Estimated by a model fitted to DFT

ML-predicted r2SCAN run on zinc blende aluminum arsenide (F4̄3m), migration of the N interstitial, doubly positive finished: migration barrier = 1.56 eV